crystal  symmetry  case  functional  result
triclinic Ba2Zn2SiTe3S3  P1, No. 1  temperature: 300 K  ML-r2SCAN+rVV10  kL (no isotope scattering) 1.06 W/mK
AgCuZrTe3  C2/m  at 300 K  ML-r2SCAN  kL (no isotope scattering) 1.21 W/mK
cubic Ag2TeCl6  Fm-3m, No. 225  temperature: 300 K  ML-r2SCAN+rVV10  kL (no isotope scattering) 0.50 W/mK
triclinic niobium sulfide NbS3  P-1, No. 2  -  ML-r2SCAN+rVV10  lattice contribution to the thermal conductivity at 300 K (directional average, single isotope per element, r2SCAN + BTE) 11.9 W/mK
orthorhombic Cs6Zn3Cu6Ge5Se6S12  Pmn21, No. 31  temperature: 300  ML-r2SCAN  lattice contribution to the thermal conductivity at 300 K (directional average, single isotope per element, r2SCAN + BTE) 0.55 W/mK
CdZn26S27  F-43m  at 300 K  ML-r2SCAN  kL (no isotope scattering) 20.1 W/mK
TiIn23Al8P32  P-42m  at 300 K  ML-r2SCAN+rVV10  kL (no isotope scattering) 19.1 W/mK
TeSeO4  P42/n  -  ML-r2SCAN  lattice contribution to the thermal conductivity at 300 K (directional average, single isotope per element, r2SCAN + BTE) 2.30 W/mK
rhombohedral barium hafnium sulfide Ba4HfS6  R-3c, No. 167  -  ML-r2SCAN+rVV10  lattice contribution to the thermal conductivity at 300 K (directional average, single isotope per element, r2SCAN + BTE) 1.73 W/mK
Zn9Cu6As5N15O5  Cm  -  ML-r2SCAN  lattice contribution to the thermal conductivity at 300 K (directional average, single isotope per element, r2SCAN + BTE) 6.4 W/mK
CdTe2O5  Pbcn  at 300 K  ML-r2SCAN  kL (no isotope scattering) 1.31 W/mK
tetragonal rubidium lithium magnesium telluride RbLiMgTe2  I-4m2, No. 119  temperature: 300  ML-r2SCAN+rVV10  lattice contribution to the thermal conductivity at 300 K (directional average, single isotope per element, r2SCAN + BTE) 1.59 W/mK
orthorhombic CoAsO4  Cmcm, No. 63  temperature: 300 K  ML-r2SCAN+U  kL (no isotope scattering) 20.0 W/mK
monoclinic barium strontium calcium sulfide BaSr2CaS4  P2/m, No. 10  temperature: 300  ML-r2SCAN+rVV10  lattice contribution to the thermal conductivity at 300 K (directional average, single isotope per element, r2SCAN + BTE) 5.2 W/mK
SbSiTe3  C2/m  -  ML-r2SCAN+rVV10  lattice contribution to the thermal conductivity at 300 K (directional average, single isotope per element, r2SCAN + BTE) 1.76 W/mK
hexagonal manganese tungsten oxide Mn2W3O8  P63mc, No. 186  temperature: 300 K  ML-r2SCAN+U  kL (no isotope scattering) 11.0 W/mK